Estimates, from a fitted model

Columns: ML-estimated band-gap energy [eV]; ML-estimated incompressibility [GPa]; ML-estimated thermal conductivity κ [W m⁻¹ K⁻¹]
Cs2HgS6Sn2 (P4/ncc): 2.52, 18.3, 0.54
Rb4Ag9Sb4Te12: 1.01, 18.9, 0.26
Sn3NaP3: 1.42, 34.2, 2.2
CrH9Cl3Ge2.95Sn0.05: 3.40, 12.2, 1.5
Bi2Br0.1Cl0.9O4Y: 2.49, 76, 1.8
LiScTi2O6 (C2/c): 3.86, 126, 3.7
AgSc3SrO6: 3.89, 140, 2.2
CsLi0.2S1.8O6 (Fd-3m): 7.17, 20.2, 1.1